formula & functional & density [g/cm³] \\
\hline
amorphous Mg92La8 oxide & an ML model of a learned potential & 3.37 \\
amorphous Sr36Si33Sc31 oxynitride with 20% N & an ML model of a learned potential & 3.73 \\